Q: What does ML-DFT (r2SCAN) give for ScBiRh2F12 (space group I-4m2, No. 119)?
A: The ΔE to next CB is 0.09 eV.

Q: What does ML-r²SCAN+rVV10 give for C7H7LiO3S (space group Pnc2)?
A: The hole density-of-states effective mass is 7.9 m₀.

Q: What does ML-DFT (r2SCAN) give for FeNb2Al (space group P4/mmm)?
A: The imaginary part of the interband dielectric function at 1.25 eV is 36.9.

Q: What does ML-DFT (r2SCAN) give for GaFeSi3O9 (space group C2/m, No. 12)?
A: The vibrational Helmholtz free energy at 1000 K is -133 meV atom⁻¹.